formula	method	remark	formation energy relative to the pure elements [eV per atom]
a-Fe0.51B0.26Si0.23	ML-DFT (r2SCAN)	a learned potential made the glass	0.0
amorphous Ta67Ba23Cu10 oxide	ML-r2SCAN+rVV10	a learned potential made the glass	-3.0